Rough figures, taken from calculations and perturbed at random

formula & space group & case & method & remark & result \\
\hline
diamond cubic Si & Fd-3m, No. 227 & substitutional Ag impurity next to interstitial H & approximate DFT-HSE06 & at or just beyond a band edge in HSE06 & (-2/-1) level relative to the valence band maximum 0.89 eV \\
monoclinic HfO2 & P21/c & Ca on Hf's site next to F on O's site & approximate DFT-HSE06 & the host may rearrange around Ca_Hf–F_O(+1) & (-1/+1) level relative to the valence band maximum 0.4 eV \\
4H-CSi & P6_3mc, No. 186 & Mg-on-Si substitution next to a Mg-on-Si substitution & approximate DFT-HSE06 & Mg_Si–Mg_Si(-4) may not be converged; Mg_Si–Mg_Si can rearrange into a lower defect & binding energy for (Mg_Si–Mg_Si)^{-4} formed from Mg_Si^{-2} + Mg_Si^{-2} (energy released on pairing) -1.94 eV \\
monoclinic Ga2O3 & - & Li-on-Ga substitution next to interstitial H & approximate DFT-HSE06 & - & binding energy for Fermi level in the middle of the gap (energy released on pairing) 1.16 eV \\
corundum (Al2O3) & - & C-on-O substitution next to a Ti-on-Al substitution & approximate DFT-HSE06 & - & (-2/-1) level relative to the valence band maximum 6.19 eV \\